{"compound": "BaSnS₂", "space_group": "Pm", "method": "ML-r2SCAN", "clamped-ion dielectric permittivity ε(∞)": 7.87}
{"compound": "Pd₂₀Zn₂GaB₆", "space_group": "Fm3̄m", "system": "(111) facet", "method": "ML-RPBE", "ΔE_ads(HCOO) at the RPBE level [eV]": -0.97}
{"compound": "spinel-type ZnGa₂O₄(001)/Ga(010) interface", "method": "ML-r2SCAN+rVV10", "remark": "this method failed a lab check", "ideal work of separation [J m-2]": 1.11}
{"compound": "Mn₅Si₃ contact on BeTe(110)", "method": "ML-r2SCAN", "specific interface energy γ_i [J m-2]": 2.66}
{"compound": "Cs₄Hg₃Zn₃Ge₂Se₁₂", "space_group": "C2/c", "method": "ML-HSE06", "estimated E_gap [eV]": 2.06}
{"compound": "non-crystalline silicon magnesium oxynitride (Si₀.₈₁Mg₀.₁₉O₁.₀₂₁N₀.₅₂₆)", "method": "ML-r2SCAN with HSE06's shift", "remark": "a learned potential made the glass; this method failed a lab check", "estimated Tauc band gap [eV]": 5.42}
{"compound": "non-crystalline Sn–Ge–Te (14 at.% Sn, 3 at.% Ge and 83 at.% Te)", "method": "ML-r2SCAN with HSE06's shift", "remark": "a learned potential made the glass; this method failed a lab check", "estimated Tauc band gap [eV]": 0.31}
{"compound": "Cs₂Mn₂MoF₁₄", "space_group": "P3̄m1", "method": "ML-r2SCAN+U", "electron effective mass [m₀]": 17.6}
{"compound": "SrAl₂₂Fe₃Ir₂", "space_group": "P2/m", "system": "neutral V(Sr), Sr-rich", "method": "ML-r2SCAN", "defect formation enthalpy ΔH_f [eV]": 2.67}
{"compound": "non-crystalline tungsten aluminum yttrium hafnium oxynitride (W₀.₃₉Al₀.₃₆Y₀.₁₃Hf₀.₁₂O₀.₉₆₃N₀.₇₈₈)", "method": "ML-r2SCAN", "remark": "a learned potential made the glass", "low-frequency dielectric constant": 16.1}
{"compound": "P63mc ZnO(11-20) on F-43m BAs(110)", "method": "ML-r2SCAN+rVV10 with HSE06 band edges", "valence band offset E_v(ZnO) − E_v(BAs) [eV]": -2.36}
{"compound": "Sr₅InAl₅", "space_group": "P6̄m2", "method": "ML-r2SCAN", "modulus of rigidity [GPa]": 21.4}
{"compound": "ZrMo₂Ga₂", "space_group": "P4/mbm", "method": "ML-r2SCAN+rVV10", "estimated E_gap [eV]": 0.00}
{"compound": "I-42m Cu2HgSiTe4(001) on Fd-3m MgRh2O4(100)", "method": "ML-r2SCAN+rVV10", "remark": "this method failed a lab check", "ideal work of separation [J m-2]": 1.74}
{"compound": "In₂TeS₄", "space_group": "Pnna", "system": "Teᵢ", "method": "ML-r2SCAN with HSE06 band edges", "remark": "further charges may be stable", "ε(+/0) − E_v [eV]": 1.17}
{"compound": "KYbSe2", "space_group": "R-3m", "system": "(0001) surface", "method": "ML-r2SCAN+rVV10", "workfunction [eV]": 1.80}
{"compound": "Al10Fe6Pt9", "space_group": "P1", "system": "neutral Pt vacancy, Pt-rich", "method": "ML-r2SCAN", "defect formation enthalpy ΔH_f [eV]": 1.22}
{"compound": "SrHfO₃/NaTa₀.₇₅Nb₀.₂₅O₃, coherently strained to (001)-oriented K₀.₅Ag₀.₅TaO₃", "method": "an ML model of a dielectric-dependent hybrid+SOC", "remark": "this method failed a lab check", "conduction band offset E_c(NaTa₀.₇₅Nb₀.₂₅O₃) − E_c(SrHfO₃) [eV]": -2.24}
{"compound": "La₄Ta₈NiSnIr₁₀", "space_group": "F4̄3m", "method": "ML-r2SCAN", "modulus of rigidity [GPa]": 65}
{"compound": "Pnma SrY2O4(001) on F-43m InAs(110)", "method": "ML-r2SCAN+rVV10 with HSE06 band edges", "valence band offset E_v(SrY₂O₄) − E_v(InAs) [eV]": -2.31}
{"compound": "CeTi4Sn2", "space_group": "Cmmm", "method": "ML-r2SCAN", "estimated E_gap [eV]": 0.00}
{"compound": "Sn₂SbS₂I₃", "space_group": "Cmc2₁", "method": "ML-r2SCAN+rVV10", "hole effective mass [m₀]": 0.91}
{"compound": "TmWO₄Cl", "space_group": "P1̄", "system": "at 300 K", "method": "ML-r2SCAN", "κ_lat without phonon-isotope scattering [W/(m·K)]": 2.26}
{"compound": "Nd₂CdPd₄", "space_group": "P4̄m2", "method": "ML-r2SCAN+rVV10", "B_0 [GPa]": 104}
{"compound": "aluminum orthovanadate (AlVO₄)", "space_group": "P1̄", "method": "an ML model of an optimally tuned hybrid with spin-orbit coupling", "estimated E_gap [eV]": 5.93}
{"compound": "NaTaO₃/KNbO₃, coherently strained to (001)-oriented PrScO₃", "method": "an ML model of a dielectric-dependent hybrid+SOC", "remark": "this method failed a lab check", "conduction band offset E_c(KNbO₃) − E_c(NaTaO₃) [eV]": -0.95}
{"compound": "Ga₃WN₅", "space_group": "Pca2₁", "method": "ML-r2SCAN", "B_0 [GPa]": 149}
{"compound": "SrMg₁₆Zn₁₅Te₃₂", "space_group": "F222", "method": "ML-HSEsol", "estimated E_gap [eV]": 2.44}
{"compound": "LuCuSb₂", "space_group": "P4/nmm", "method": "ML-rev-vdW-DF2", "formation energy per atom [eV per atom]": -0.55}
{"compound": "molybdite-type MoO₃(100)/Li(110) interface", "method": "ML-r2SCAN+rVV10", "remark": "this method failed a lab check", "ideal work of separation [J m-2]": 3.28}
{"compound": "TlBiTeSe", "space_group": "R3̄m", "method": "ML-r2SCAN+rVV10", "static relative permittivity": 86}
{"compound": "CaSnO3/YScO3 on KNbO3(001)", "method": "an ML model of a dielectric-dependent hybrid+SOC", "remark": "this method failed a lab check", "conduction band offset E_c(YScO₃) − E_c(CaSnO₃) [eV]": 2.65}